Surrogate-model predictions for real and hypothetical materials (not first-principles results).

When amorphous CaO-ZrO₂-HfO₂-SiO₂ (molar ratio 28:27:25:20) is calculated with ML-DFT-r2SCAN (remark: a learned potential made the glass), the static relative permittivity ε_r is 14.8. We ran ML-DFT-r2SCAN on amorphous Co62Ga25Y9B4 oxynitride with 10% N (remark: a learned potential made the glass) and found that its static relative permittivity ε_r is 13.3. We ran ML-DFT-r2SCAN on amorphous Si₀.₈₃Ca₀.₁₇O₁.₂₂N₀.₄₁ (remark: a learned potential made the glass) and found that its static relative permittivity ε_r is 6.67. When amorphous SiO₂-B₂O₃-GeO₂-ZrO₂ (molar ratio 54.7:16.3:16.3:12.8) is calculated with ML-DFT-r2SCAN (remark: a learned potential made the glass), the static relative permittivity ε_r is 4.94. When amorphous GeO₂/SiO₂-doped ZrO₂ (4 mol% GeO₂ and 2 mol% SiO₂) is calculated with ML-DFT-r2SCAN (remark: a learned potential made the glass), the static relative permittivity ε_r is 22.9. We ran ML-DFT-r2SCAN on amorphous HfO₂-La₂O₃-SiO₂ (molar ratio 61:22:17.1) (remark: a learned potential made the glass) and found that its static relative permittivity ε_r is 18.8. We ran ML-DFT-r2SCAN on amorphous B₂O₃-MgO-Al₂O₃ (molar ratio 58.5:30.5:11) (remark: a learned potential made the glass) and found that its static relative permittivity ε_r is 5.12. When amorphous Ta51Zr27Al18Si4 oxide is calculated with ML-DFT-r2SCAN (remark: a learned potential made the glass), the static relative permittivity ε_r is 16.6. When amorphous Sc60Al33Co7 oxynitride with 10% N is calculated with ML-DFT-r2SCAN (remark: a learned potential made the glass), the static relative permittivity ε_r is 16.3. We ran ML-DFT-r2SCAN on amorphous ZnO-In₂O₃-TeO₂ (molar ratio 72.9:10.5:16.6) (remark: a learned potential made the glass) and found that its static relative permittivity ε_r is 14.6. When amorphous Na₂O-doped HfO₂ (6.4 mol% Na₂O) is calculated with ML-DFT-r2SCAN (remark: a learned potential made the glass), the static relative permittivity ε_r is 17.9. We ran ML-DFT-r2SCAN on amorphous La₂O₃-WO₃-GeO₂ (molar ratio 36.1:35.4:28.6) (remark: a learned potential made the glass) and found that its static relative permittivity ε_r is 16.7. When amorphous Al₂O₃-Ta₂O₅-TiO₂ (molar ratio 60.6:31.7:7.7) is calculated with ML-DFT-r2SCAN (remark: a learned potential made the glass), the static relative permittivity ε_r is 12.0. We ran ML-DFT-r2SCAN on amorphous Si₀.₀₉B₀.₃₅N₀.₃₁H₀.₂₅ (density 1.893 g/cm³) (remark: a learned potential made the glass) and found that its static relative permittivity ε_r is 5.63. When amorphous La₂O₃-SiO₂-P₂O₅ (molar ratio 39.2:46.2:14.6) is calculated with ML-DFT-r2SCAN (remark: a learned potential made the glass), the static relative permittivity ε_r is 13.7. When amorphous HfO₂-La₂O₃-Nb₂O₅-MgO (molar ratio 47.6:20.4:15.6:16.3) is calculated with ML-DFT-r2SCAN (remark: a learned potential made the glass), the static relative permittivity ε_r is 21.3.